ML estimates for real and hypothetical materials

ML-r2SCAN run on lithium rhodium hydride (LiRhH6) in R-3, #148, 300 K finished: median MFP of heat-carrying phonons = 14 nm
ML-r2SCAN run on tantalum thallium indium oxide (Ta3TlIn2O12) in Pnc2, #30, 300 K finished: median MFP of heat-carrying phonons = 18 nm
ML-r2SCAN run on zirconium niobium nitride (ZrNbN3) in R3c, #161, 300 K finished: median MFP of heat-carrying phonons = 28 nm
ML-r2SCAN run on lithium magnesium protactinium selenide (Li2Mg3PaSe6) in C2/m, #12, 300 K finished: median MFP of heat-carrying phonons = 14 nm
ML-r2SCAN run on LiGeIO6 in P312, at 300 K finished: median MFP of heat-carrying phonons = 28 nm
ML-r2SCAN run on Mg2GeSiN4 in I-42m, #121, 300 K finished: median MFP of heat-carrying phonons = 164 nm
ML-r2SCAN+rVV10 run on Cu2PbSnSe3S in P-1, #2, 300 K finished: median MFP of heat-carrying phonons = 21 nm
ML-r2SCAN+U run on Ba2Sr2MnCoF12 in Cm, #8, 300 K finished: median MFP of heat-carrying phonons = 8 nm
ML-r2SCAN run on NiTa(BO3)2 in R-3, #148, 300 K finished: median MFP of heat-carrying phonons = 42 nm
ML-r2SCAN run on Ag2BaAl4Si4O16 in Iba2, #45, 300 K finished: median MFP of heat-carrying phonons = 4 nm
ML-r2SCAN+rVV10 run on barium calcium selenide (BaCa5Se6) in C2/m, #12, 300 K finished: median MFP of heat-carrying phonons = 37 nm
ML-r2SCAN run on sodium gallium hafnium oxide (NaGaHf2O6) in C2/c, #15, 300 K finished: median MFP of heat-carrying phonons = 21 nm
ML-r2SCAN+rVV10 run on Sn8Te7Se in R3m, #160, 300 K finished: median MFP of heat-carrying phonons = 8 nm
ML-r2SCAN run on gallium bismuth oxide (Ga5Bi2O10) in Cc, #9, 300 K finished: median MFP of heat-carrying phonons = 32 nm
ML-r2SCAN+rVV10 run on Sr3Te2O in P-3m1, #164, 300 K finished: median MFP of heat-carrying phonons = 16 nm
ML-r2SCAN run on H2BiCrS4 in Pmn21, at 300 K finished: median MFP of heat-carrying phonons = 28 nm